Estimates, from a fitted model

Columns: ML-estimated melting point [K]; ML-estimated highest phonon frequency [cm^-1]; ML-estimated bulk modulus [gigapascals]
Rb3LaZnF8 1174 477 44
P3Pt2 1368 480 180
NaNd4FeTe4O20 1597 787 130
ScSb2 1350 211 65
Ca2Bi2S3O2 1313 564 49
ZrCo2Rh 1640 245 190
NGe2 1085 579 67
Gd5Sn3 1958 168 57
Ag2LaCl5 772 225 34
TiWO5 1523 1017 69
K2MnBr4 800 193 17
Ce5Ga3Rh 1192 212 53
BaCd 1004 79.3 22
Ba2FeSe3 1477 237 40
BiCl5 368 388 11
Sm26Ru8Sn9 1323 182 61